Machine-learning estimates, not calculations

I4/mcm W2B(211) on Fm-3m ScSb(100) by ML-r²SCAN+rVV10 -> work of separation per unit area 2.64 J/m^2